GdCrTeO6 in P-31c
functional: ML-r2SCAN+U
elastic constant C44: 79.3 GPa

HfCuF6 in P-1, no. 2
functional: ML-r2SCAN
elastic constant C44: 32.9 GPa

MnRuSn in P-62m
functional: ML-r2SCAN
elastic constant C44: 65.5 GPa

AlPa4C2Se in P4/mmm, no. 123
functional: ML-r2SCAN
elastic constant C44: 56.0 GPa

PdRhCo in C2/m, no. 12
functional: ML-r2SCAN
elastic constant C44: 107.3 GPa

Cu3Se4 in R-3m, no. 166
functional: ML-r2SCAN+rVV10
elastic constant C44: 13.1 GPa

AlRh2TaSc in I-4m2, no. 119
functional: ML-r2SCAN
elastic constant C44: 30.7 GPa

SrNiIn6 in P4/mmm
functional: ML-r2SCAN
elastic constant C44: 24.3 GPa

InAg3Br7 in P2221, no. 17
functional: ML-r2SCAN
elastic constant C44: 6.9 GPa

Ni5MgZn3 in R-3
functional: ML-r2SCAN
elastic constant C44: 67.6 GPa

Dy2Co12P7 in P6/mmm
functional: ML-r2SCAN
elastic constant C44: 113.2 GPa

In5Co2Y4 in P2/m, no. 10
functional: ML-r2SCAN
elastic constant C44: 45.4 GPa

Ti2MnPd2S6 in C2/m, no. 12
functional: ML-r2SCAN
elastic constant C44: 27.0 GPa

NS2 in P-3m1, no. 164
functional: ML-r2SCAN+rVV10
elastic constant C44: 5.8 GPa

tin niobate in Pmna, no. 53
functional: ML-r2SCAN
elastic constant C44: 50.3 GPa

GaNiMn in P63/mmc, no. 194
functional: ML-r2SCAN
elastic constant C44: 49.9 GPa